| crystal | symmetry | case | theory | specific surface energy [J/m2] |
|---|---|---|---|---|
| Pb2SiSe4 | P212121 | (100) surface | ML-r²SCAN+rVV10 | 0.3 |